Estimates for ideal, clean interfaces

crystal	theory	remark	work of separation [J m⁻²]
SrNiF₆(112̄0) on BeO₂H₂(001)	estimated r²SCAN+rVV10	-	0.71
Co(0001) in contact with Pd₂Si(0001) (Fe2P type)	estimated r²SCAN+rVV10	this method has passed no lab check, and failed one on pairs that react	3.33
Ag(001) in contact with YPO₄(100) (zircon type)	estimated r²SCAN+rVV10	this method failed a lab check: a work of adhesion's change between two substrates	0.68
Nb(100) on Th₂N₂Te(103)	estimated r²SCAN+rVV10	this method failed a lab check: work of separation	2.12